{"formula": "ZnNi7C4(010) surface", "sg": "Pbcn", "xc": "ML-RPBE", "DFT (RPBE) adsorption energy for N* [eV]": 0.20}
{"formula": "HI", "sg": "Fm-3m", "xc": "ML-r²SCAN+rVV10", "effective mass of electrons [m₀]": 0.38}
{"formula": "Sc4MnZn3(312) surface", "sg": "P4/mmm", "xc": "ML-DFT-r2SCAN", "work function [eV]": 3.45}
{"formula": "C2H4MgBr8O2", "sg": "P-1", "xc": "ML-r²SCAN+rVV10", "effective mass of electrons [m₀]": 3.3}
{"formula": "VSn2 on 4H-SiC(000-1)", "xc": "ML-r²SCAN with HSE06 band edges", "remark": "this method failed a lab check", "electron barrier height [eV]": 1.76}
{"formula": "NaSn2O3(OH)3(110) surface", "sg": "Pmn21", "xc": "ML-r²SCAN+rVV10", "ionisation energy [eV]": 6.33}
{"formula": "BaNiHg2GeF12(111) surface", "sg": "P-1", "case": "from the bulk band edges", "xc": "ML-DFT-r2SCAN", "ionisation energy [eV]": 7.84}
{"formula": "SrMnO2", "sg": "Pmmn", "xc": "ML-DFT-r2SCAN", "heat of formation [eV atom⁻¹]": -2.42}
{"formula": "Sr2BiB4PO12", "sg": "Pc", "xc": "ML-DFT-r2SCAN", "static dielectric constant κ": 11.8}
{"formula": "Al9Sb2As4N3", "sg": "I-4m2", "xc": "ML-r²SCAN+rVV10", "estimated band gap [eV]": 0.06}
{"formula": "amorphous La-Ta-Si-O (cation ratio La:Ta:Si = 77:19:4)", "xc": "ML-DFT-r2SCAN", "remark": "a learned potential made the glass", "DC dielectric constant": 24.2}
{"formula": "K2O(110) (Fm-3m)/Si(100) (Fd-3m) heterojunction", "xc": "ML-r²SCAN+rVV10 with HSE06 band edges", "VBO (film − the substrate) [eV]": -2.05}
{"formula": "Cu2AsHfTe4(101) surface", "sg": "I-4", "xc": "ML-DFT-r2SCAN", "surface formation energy [J/m^2]": 0.20}
{"formula": "Th6As3I4Br2", "sg": "Pmmm", "xc": "ML-r²SCAN+D4", "shear modulus μ [GPa]": 16.3}
{"formula": "InAsSb (Sb fraction 0.0625)/InGaSb (In fraction 0.1875) interface (substrate: GaSb(001))", "xc": "ML-HSE06+SOC", "remark": "this method failed a lab check", "CBO (second layer − the first layer) [eV]": 0.80}
{"formula": "amorphous Zr34H29N27Te10 at 1.718 g/cm³", "xc": "ML-DFT-r2SCAN", "remark": "a learned potential made the glass", "DC dielectric constant": 17.9}
{"formula": "Zr9S2(001) (I41/amd)/YAlO3(110) (Pnma)", "xc": "ML-r²SCAN+rVV10 with HSE06 band edges", "remark": "this method failed a lab check", "electron barrier height [eV]": 2.62}
{"formula": "LiGa3Sb2S2", "sg": "P-4m2", "xc": "ML-DFT-r2SCAN", "electronic dielectric constant": 9.1}
{"formula": "TmBiO2", "sg": "P2/c", "xc": "ML-DFT-HSE06", "remark": "4f levels left out", "estimated band gap [eV]": 0.00}
{"formula": "Cd6Bi4Se5S7", "sg": "P1", "case": "(11-1) surface", "xc": "ML-DFT-r2SCAN", "surface formation energy [J/m^2]": 0.35}
{"formula": "LaZr2Pa2Fe7", "sg": "R-3m", "xc": "ML-DFT-r2SCAN", "unscreened plasma frequency [eV]": 2.46}
{"formula": "ZrSi2(021) (Cmcm) with a BaNiO3(10-10) (P63/mmc) overlayer", "xc": "ML-r²SCAN+rVV10", "remark": "this method failed a lab check", "W_sep [J/m^2]": 1.76}
{"formula": "BWC", "sg": "P6/mmm", "case": "B and W on each other's sites, charge: 0", "xc": "ML-DFT-r2SCAN", "energy cost of swapping two nearby atoms [eV]": 8.18}
{"formula": "TaMoN(001) (P4/nmm)/BaF2(111) (Fm-3m)", "xc": "ML-r²SCAN+rVV10 with HSE06 band edges", "remark": "this method failed a lab check", "electron barrier height [eV]": 1.49}